# Neural-network predictions for possibly hypothetical materials (not simulated directly)

ML-r2SCAN with HSE06 band edges run on K2BiScTe4 (P2/m, No. 10), terbium-for-bismuth substitution, defect formation energy minimized over growth conditions (remark: further charges may be stable) finished: formation energy with the Fermi level at midgap = -0.04 eV
ML-r2SCAN with HSE06 band edges run on B6O3N4 (Fdd2, No. 43), oxygen self-interstitial, defect formation energy minimized over growth conditions (remark: further charges may be stable) finished: formation energy with the Fermi level at midgap = 3.20 eV
ML-r2SCAN with HSE06 band edges run on NaNd2FeO6 (Cm, No. 8), missing oxygen atom, defect formation energy minimized over growth conditions (remark: further charges may be stable) finished: formation energy with the Fermi level at midgap = 0.37 eV
ML-r2SCAN with HSE06 band edges run on lithium tantalate (R3c, No. 161), magnesium-for-lithium substitution, defect formation energy minimized over growth conditions (remark: further charges may be stable) finished: formation energy with the Fermi level at midgap = -1.65 eV
ML-r2SCAN+rVV10 with HSE06 band edges run on BGaAs2 (P-4m2, No. 115), antisite gallium on the boron sublattice, defect formation energy minimized over growth conditions (remark: further charges may be stable) finished: formation energy with the Fermi level at midgap = 0.21 eV
an ML model of the study of a defect (r2SCAN+rVV10, against HSE06's band edges) run on In4As3P (Pmm2), interstitial H (remark: further charges may be stable) finished: defect formation energy for a midgap Fermi level, minimized over the allowed atomic chemical potentials = 1.38 eV
an ML model of the study of a defect (r2SCAN, against HSE06's band edges, with one trapped carrier's self-interaction removed) run on Sr3HfO5 (Fm-3m, No. 225), magnesium-for-hafnium substitution (remark: further charges may be stable) finished: defect formation energy for a midgap Fermi level, minimized over the allowed atomic chemical potentials = 0.42 eV
ML-r2SCAN with HSE06 band edges run on magnesium carbonate (R-3c, No. 167), magnesium self-interstitial, defect formation energy minimized over growth conditions (remark: further charges may be stable) finished: formation energy with the Fermi level at midgap = 5.29 eV
ML-r2SCAN with HSE06 band edges run on In2Ti2O7 (C2/m), Ga on Ti's site, in the growth that favours it most (remark: further charges may be stable) finished: formation energy with the Fermi level at midgap = 0.75 eV
an ML model of the study of a defect (r2SCAN, against HSE06's band edges) run on BaTbAgS3 (Cmcm, No. 63), hydrogen at an interstitial site (remark: further charges may be stable) finished: defect formation energy for a midgap Fermi level, minimized over the allowed atomic chemical potentials = 1.66 eV
ML-r2SCAN with HSE06 band edges run on ScZnSb5Cl2O6 (C2/c, No. 15), lithium-for-zinc substitution, defect formation energy minimized over growth conditions (remark: further charges may be stable) finished: formation energy with the Fermi level at midgap = 0.55 eV
ML-r2SCAN with HSE06 band edges run on TaNbPt2Ga2 (Pm, No. 6), nickel-for-niobium substitution, defect formation energy minimized over growth conditions (remark: further charges may be stable) finished: formation energy with the Fermi level at midgap = 2.35 eV
ML-r2SCAN with HSE06 band edges run on Cs2ZnP2Se6 (P-1), Cs vacancy, in the growth that favours it most (remark: further charges may be stable) finished: formation energy with the Fermi level at midgap = 0.13 eV
an ML model of the study of a defect (r2SCAN+rVV10, against HSE06's band edges) run on In4GaAl3P8 (P1), S on P's site (remark: further charges may be stable) finished: defect formation energy for a midgap Fermi level, minimized over the allowed atomic chemical potentials = 0.42 eV
ML-r2SCAN+rVV10 with HSE06 band edges run on BiScS3 (P21/m), P on S's site, in the growth that favours it most (remark: further charges may be stable) finished: formation energy with the Fermi level at midgap = 1.07 eV
ML-r2SCAN with HSE06 band edges run on Ag2Ga2SeS3 (C2, No. 5), missing selenium atom, defect formation energy minimized over growth conditions (remark: further charges may be stable) finished: formation energy with the Fermi level at midgap = 1.82 eV
ML-r2SCAN with HSE06 band edges run on Ag2BeSnS4 (I-4), N on S's site, in the growth that favours it most (remark: further charges may be stable) finished: formation energy with the Fermi level at midgap = 2.95 eV
ML-r2SCAN+rVV10 with HSE06 band edges run on ordered Sr0.5Ca0.5Se (P4/nmm, No. 129), hydrogen at an interstitial site, defect formation energy minimized over growth conditions (remark: further charges may be stable) finished: formation energy with the Fermi level at midgap = 2.01 eV
ML-r2SCAN with HSE06 band edges run on SrMgP3O2N5 (P21/c, No. 14), antisite oxygen on the nitrogen sublattice, defect formation energy minimized over growth conditions (remark: further charges may be stable) finished: formation energy with the Fermi level at midgap = 1.32 eV
ML-r2SCAN with HSE06 band edges run on K2LaAtO6 (Fm-3m), C on O's site, in the growth that favours it most (remark: further charges may be stable) finished: formation energy with the Fermi level at midgap = 6.23 eV
ML-r2SCAN with HSE06 band edges run on Si16SeS31 (C2), S vacancy, in the growth that favours it most (remark: further charges may be stable) finished: formation energy with the Fermi level at midgap = 1.37 eV
ML-r2SCAN with HSE06 band edges run on boron phosphate (I-4, No. 82), calcium at an interstitial site, defect formation energy minimized over growth conditions (remark: further charges may be stable) finished: formation energy with the Fermi level at midgap = 4.29 eV
ML-r2SCAN with HSE06 band edges run on strontium sulfate (Pnma, No. 62), germanium-for-oxygen substitution, defect formation energy minimized over growth conditions (remark: further charges may be stable) finished: formation energy with the Fermi level at midgap = 4.53 eV
ML-r2SCAN with HSE06 band edges run on ordered Mg0.5Zn0.5O (R-3m, No. 166), iron at an interstitial site, defect formation energy minimized over growth conditions (remark: further charges may be stable) finished: formation energy with the Fermi level at midgap = 3.60 eV